# Neural-network predictions (not first-principles results)

Rb2Ba3Br8 [C2/m] by ML-r2SCAN+rVV10 -> mean electron effective mass 0.5 m_e
IrO(Se2O5)(SeO3) [Cc] by ML-r2SCAN+rVV10 -> mean electron effective mass 5 m_e
Sr3TaAs3O [P2_12_12] by ML-r2SCAN+rVV10 -> mean electron effective mass 0.8 m_e
CsAgBaBr4 [P2_1/m] by ML-r2SCAN+rVV10 -> mean electron effective mass 0.4 m_e
Ba10Y2V5Bi3S30 [Cc] by ML-r2SCAN+rVV10 -> mean electron effective mass 7 m_e
Tb2MgO5 [Pbca] by ML-r2SCAN, without spin-orbit coupling, over all directions -> mean electron effective mass 1.6 m_e
PtF2 [R-3m] by ML-r2SCAN+rVV10 -> mean electron effective mass 1.7 m_e
K2NiYO4 [P2/m] by ML-r²SCAN -> mean electron effective mass 2.2 m_e
C12H8CdN2O4S [P-42_1m] by ML-r2SCAN+rVV10 -> mean electron effective mass 7 m_e
eitelite Na2Mg(CO3)2 by ML-r2SCAN+U -> mean electron effective mass 1.0 m_e
Cs9Hg2Sb5S12 [P-42m] by ML-r2SCAN+rVV10, without spin-orbit coupling, over all directions -> mean electron effective mass 1.2 m_e
K4SrZn3F12 [Im-3m] by ML-r²SCAN -> mean electron effective mass 0.5 m_e
KGa3MoF14 [Pm] by ML-r2SCAN+rVV10 -> mean electron effective mass 18 m_e
Mo3O4(PO4)3 [P-4m2] by ML-r2SCAN+U -> mean electron effective mass 7 m_e
RbAgNpCl6 [P-31c] by ML-r2SCAN+rVV10 -> mean electron effective mass 40 m_e
SrRh2(P2O7)2 [R3] by ML-r²SCAN -> mean electron effective mass 3 m_e